Q: What does ML-r2SCAN+rVV10 with HSE06 band edges give for a MgO2H2(0001) [P-3m1]/Sr2ZnN2(001) [I4/mmm] stack?
A: The valence band discontinuity ΔEv (positive if higher in MgO2H2) is -4.07 eV.

Task: estimate the ML-r2SCAN+rVV10 with HSE06 band edges result for a ZnGeP2(110) [I-42d]/MgO(100) [Fm-3m] stack.
Answer: valence band discontinuity ΔEv (positive if higher in ZnGeP2) 1.13 eV

Q: What does ML-r2SCAN+rVV10 with HSE06 band edges give for a ZrSiO4(100) [I4_1/amd]/Ge(110) [Fd-3m] stack, fit 2?
A: The valence band discontinuity ΔEv (positive if higher in ZrSiO4) is -4.60 eV.

Q: What does ML-r2SCAN+rVV10 with HSE06 band edges give for a GeS(100) [Pnma]/Ga2O3(100) [C2/m] stack?
A: The valence band discontinuity ΔEv (positive if higher in GeS) is 2.76 eV.

Q: What does ML-r2SCAN+rVV10 with HSE06 band edges give for an InGa3N4(010) [Cm] [wurtzite (11-20)]/BaCu2O2(001) [I4_1/amd] stack?
A: The valence band discontinuity ΔEv (positive if higher in InGa3N4) is 0.30 eV.

Task: estimate the ML-r2SCAN+rVV10 with HSE06 band edges result for an YF3(101) [Pnma]/PbS(100) [Fm-3m] stack.
Answer: valence band discontinuity ΔEv (positive if higher in YF3) -6.25 eV

Task: estimate the ML-r2SCAN+rVV10 with HSE06 band edges result for P63/mmc BN(0001) on P213 RuSi(110).
Answer: valence band discontinuity ΔEv (positive if higher in BN) -1.74 eV

Q: What does ML-r2SCAN+rVV10 with HSE06 band edges give for P21 HfZrO4(001) [ferroelectric hafnia (100)] on R-3m TlBiO2(10-11)?
A: The valence band discontinuity ΔEv (positive if higher in HfZrO4) is -2.53 eV.

Task: estimate the ML-r2SCAN+rVV10 with HSE06 band edges result for a Mg2GeO4(111) [Fd-3m]/SiB3(110) [Imma] stack.
Answer: valence band discontinuity ΔEv (positive if higher in Mg2GeO4) -3.30 eV

Task: estimate the ML-r2SCAN+rVV10 with HSE06 band edges result for a CdS(110) [F-43m]/ZrO2(110) [P2_1/c] stack.
Answer: valence band discontinuity ΔEv (positive if higher in CdS) 1.29 eV

Task: estimate the ML-r2SCAN+rVV10 with HSE06 band edges result for a RuP2(110) [Pnnm]/WSe2(0001) [P6_3/mmc] stack, fit 2.
Answer: valence band discontinuity ΔEv (positive if higher in RuP2) -0.55 eV

Q: What does ML-r2SCAN+rVV10 with HSE06 band edges give for a CdS(110) [F-43m]/YNiBi(110) [F-43m] stack?
A: The valence band discontinuity ΔEv (positive if higher in CdS) is -2.10 eV.